Surrogate-model predictions

cubic TiRu(110) grown on cubic SnF3(110)
functional: estimated r2SCAN+rVV10
remark: this method failed a lab check: work of separation
work of separation: 2.5 J/m²

Pm-3m TiIr3(100) on Pm-3m TmMg(100)
functional: estimated r2SCAN+rVV10
work of separation: 4.7 J/m²

Cu(001)/BaWO4(101) interface
functional: estimated r2SCAN+rVV10
remark: this method failed a lab check: a work of adhesion's change between two substrates
work of separation: 0.6 J/m²

P63/mmc Tc(0001) on P-421c Pd4S(100)
functional: estimated r2SCAN+rVV10
work of separation: 4.1 J/m²

bct In(001) grown on hexagonal MoC(11-20)
functional: estimated r2SCAN+rVV10
work of separation: 2.3 J/m²

cubic Fe(110) grown on hexagonal ZrNi3(10-11)
functional: estimated r2SCAN+rVV10
work of separation: 4.2 J/m²

face-centered cubic Ac(111) grown on monoclinic CoGe(110)
functional: estimated r2SCAN+rVV10
work of separation: 2.8 J/m²

Pnna BiNbO4(100) on R-3m RbTbSe2(10-14)
functional: estimated r2SCAN+rVV10
work of separation: 0.8 J/m²

chalcopyrite CuInTe2(110) grown on rhombohedral KSmS2(10-14)
functional: estimated r2SCAN+rVV10
work of separation: 0.4 J/m²

hexagonal YSF(0001) grown on SnSe(100) [Pnma]
functional: estimated r2SCAN+rVV10
work of separation: 0.4 J/m²

I4/mmm Rb2HgO2(101) on F-43m AlP(100)
functional: estimated r2SCAN+rVV10
work of separation: 1.1 J/m²

R-3m Sr2NBr(10-14) on I4/mcm RbN3(112)
functional: estimated r2SCAN+rVV10
work of separation: 0.5 J/m²

cubic YN(100) grown on cubic ZrO2(110)
functional: estimated r2SCAN+rVV10
work of separation: 2.3 J/m²

P63/mmc K3P(0001) on Fm-3m Li2O(111)
functional: estimated r2SCAN+rVV10
work of separation: 0.2 J/m²

monoclinic Ga2O3(100) grown on cubic CaSe(100)
functional: estimated r2SCAN+rVV10
work of separation: 0.4 J/m²

Pt3Sn(111)/NaF(001) interface
functional: estimated r2SCAN+rVV10
remark: this method failed a lab check: a work of adhesion's change between two substrates
work of separation: 0.4 J/m²

hexagonal NbAu2(10-11) grown on MgCu2-type NdPt2(110)
functional: estimated r2SCAN+rVV10
work of separation: 3.2 J/m²

cubic TaC(100) grown on orthorhombic SrSnO3(001)
functional: estimated r2SCAN+rVV10
remark: this method failed a lab check: work of separation
work of separation: 2.2 J/m²

monoclinic Cu6Sn5(001) grown on antifluorite Ir2P(100)
functional: estimated r2SCAN+rVV10
work of separation: 3.4 J/m²

cubic RbAu(110) grown on orthorhombic TlF(001)
functional: estimated r2SCAN+rVV10
work of separation: 0.5 J/m²

tetragonal CoPt(100) grown on cubic TmMg(100)
functional: estimated r2SCAN+rVV10
work of separation: 4.8 J/m²

tetragonal TaMoN(001) grown on cubic Pd16S7(110)
functional: estimated r2SCAN+rVV10
work of separation: 2.1 J/m²

orthorhombic Cu2GeTe3(010) grown on rhombohedral NiCl2(0001)
functional: estimated r2SCAN+rVV10
remark: this method failed a lab check: work of separation
work of separation: 0.2 J/m²

Pm-3m HfRu(110) on Pm-3m ErMg(100)
functional: estimated r2SCAN+rVV10
work of separation: 3 J/m²